Calculated results with some random noise added

approximate DFT-HSE06 run on 2H-MoS2 [P63/mmc, hexagonal], C_S-Se_S complex finished: binding energy (positive if they attract) (C_S(0) + Se_S(0) → C_S–Se_S(0)) = 0.11 eV
approximate DFT-r2SCAN run on polar orthorhombic HfO2 [Pca21, orthorhombic], interstitial La (La_i) diffusion, q=+3 (remark: In r2SCAN a form with the displaced host atom further from the guest, or the host further rearranged, lies up to 0.3 eV below the lowest compact form; The r2SCAN search in 96 sites also met a path whose top is at only about 2.9 eV) finished: migration barrier (along [0 0 1]) = 2.54 eV
approximate DFT-HSE06 run on InGaZnO4 [P2/m], W on In's site next to a vacancy of Zn, an ordered alloy (remark: W_In(+3) may not be converged) finished: binding energy (positive if they attract) (W_In(+3) + v_Zn(-2) → W_In–v_Zn(+1)) = 1.72 eV
approximate DFT-HSE06 run on alpha-Al2O3, N_O-N_O complex finished: transition level above valence band (-1/-2) = 3.32 eV
approximate DFT-HSE06 run on HfZrO4 [Pc, monoclinic], Al_Zr-C_O complex, ordered alloy finished: binding energy (positive if they attract) (between neutral defects) = 3.14 eV
approximate DFT-HSE06 run on rhombohedral LaAlO3, Mg_Al-N_O complex finished: binding energy (positive if they attract) (Fermi level at the conduction band's bottom) = -0.57 eV
approximate DFT-HSE06 run on h-BN [P63/mmc, hexagonal], C_N-Si_B complex finished: binding energy (positive if they attract) (Fermi level at the valence band's top) = -0.36 eV
approximate DFT-HSE06 run on C-type Y2O3, Ge_Y-Ge_Y complex (remark: some electrons of Ge_Y–Ge_Y(-4) may be the host's own; the host may rearrange around Ge_Y–Ge_Y(-4); some electrons of Ge_Y(-2) may be the host's own) finished: binding energy (positive if they attract) (Ge_Y(-2) + Ge_Y(-2) → Ge_Y–Ge_Y(-4)) = -0.05 eV
approximate DFT-HSE06 run on α-quartz SiO2, Li_i (remark: the host may rearrange around Li_i(-1)) finished: transition level above valence band (+1/-1) = 6.54 eV
approximate DFT-HSE06 run on wurtzite GaN [P63mc, hexagonal], Zn_Ga-Vac_Ga complex (remark: Zn_Ga–v_Ga can rearrange into a lower defect) finished: binding energy (positive if they attract) (Zn_Ga(-1) + v_Ga(-1) → Zn_Ga–v_Ga(-2)) = -0.36 eV
approximate DFT-HSE06 run on 4H-SiC [P63mc], O on C's site next to a vacancy of C finished: binding energy (positive if they attract) (Fermi level at mid-gap) = 1.27 eV
approximate DFT-HSE06 run on wurtzite AlN [P63mc, hexagonal], Mg_Al-O_N complex finished: binding energy (positive if they attract) (Mg_Al(-1) + O_N(+1) → Mg_Al–O_N(0)) = 1.2 eV
approximate DFT-HSE06 run on rutile GeO2, H_i-H_i complex (remark: at or just beyond a band edge in HSE06) finished: transition level above valence band (+2/0) = 3.81 eV
approximate DFT-HSE06 run on CuAu-I ordered InGaAs2, Vac_Ga, ordered alloy (remark: v_Ga can rearrange into a lower defect) finished: transition level above valence band (-1/-2) = 0.42 eV
approximate DFT-HSE06 run on ZB GaAs, As_Ga-Si_Ga complex finished: transition level above valence band (+3/+2) = 0.29 eV
approximate DFT-HSE06 run on zircon-type ZrSiO4, Al_Si-F_O complex finished: transition level above valence band (+1/0) = 0.23 eV
approximate DFT-HSE06 run on zinc blende BAs, Si_B-Vac_B complex finished: binding energy (positive if they attract) (between neutral defects) = 1.68 eV
approximate DFT-HSE06 run on 2H-WSe2, N_Se-Ta_W complex finished: binding energy (positive if they attract) (Fermi level at the conduction band's bottom) = -0.65 eV
approximate DFT-HSE06 run on Si-I, Ge_Si-C_i complex finished: binding energy (positive if they attract) (Ge_Si(0) + C_i(0) → Ge_Si–C_i(0)) = 0.23 eV
approximate DFT-HSE06 run on bixbyite In2O3 [Ia-3, cubic], Sn_In-W_In complex finished: binding energy (positive if they attract) (Fermi level at the host's own trapped hole's level) = -0.93 eV
approximate DFT-HSE06 run on HfSiO4 [I41/amd, tetragonal], Al_Si-Al_Si complex (remark: the host may rearrange around Al_Si–Al_Si(+1)) finished: transition level above valence band (+1/0) = 0.8 eV
approximate DFT-HSE06 run on zinc blende ZnTe [F-43m, cubic], interstitial Cr (Cr_i) diffusion, q=0, unpaired electrons: 4 (remark: The search reached its limit of time before it had tried every likely hop, so a lower path is likelier than usual; In r2SCAN, at the highest saddle, a mostly filled level lies 0.15 eV above the host's conduction edge, so with that method's gap the defect may not hold this charge there; The lowest form's or the saddle's largest moves, in the smaller cell and then in HSE06, add up to over 0.8 Å, so HSE06's value is less sure) finished: migration barrier (in all three dimensions) = 1.15 eV
approximate DFT-HSE06 run on 2H-WS2, Nb_W-Vac_W complex finished: binding energy (positive if they attract) (Nb_W(-1) + v_W(-1) → Nb_W–v_W(-2)) = 0.35 eV
approximate DFT-HSE06 run on monoclinic ZrO2 [P21/c], Ge on Zr's site next to Ti on Zr's site finished: binding energy (positive if they attract) (Ge_Zr(0) + Ti_Zr(0) → Ge_Zr–Ti_Zr(0)) = 0.32 eV
approximate DFT-r2SCAN run on Y3Al5O12 [Ia-3d], P migration by the interstitial mechanism, garnet, charge -1 (remark: In r2SCAN a form with the displaced host atom further from the guest, or the host further rearranged, lies up to 0.3 eV below the lowest compact form) finished: migration barrier (in all three dimensions) = 0.97 eV
approximate DFT-HSE06 run on Cu2O [Pn-3m, cubic], Cl_O-H_i complex (remark: the host may rearrange around Cl_O(-1); the host may rearrange around H_i(-1)) finished: binding energy (positive if they attract) (Cl_O(-1) + H_i(-1) → Cl_O–H_i(-2)) = 0.74 eV
approximate DFT-HSE06 run on α-SnO, In_Sn-Y_Sn complex finished: binding energy (positive if they attract) (Fermi level at the valence band's top) = 0.46 eV
approximate DFT-r2SCAN run on rock salt TiN [Fm-3m, cubic], Ti-vacancy-assisted migration of Ti-site Mn finished: migration barrier (in all three dimensions) = 3.62 eV